Compound & Symmetry & Case & Theory & Remark & Trap level E_t − E_v (-1/0) [eV] \\
\hline
PbGaIO6 & P312 & Cl on O's site & ML-hybrid DFT (HSE06) & further charges may be stable & 1.96 \\